| Formula | Theory | Remark | Static dielectric constant |
|---|---|---|---|
| a-Ge0.19Sb0.45Se0.36 | ML-r2SCAN | a learned potential made the glass | 30.0 |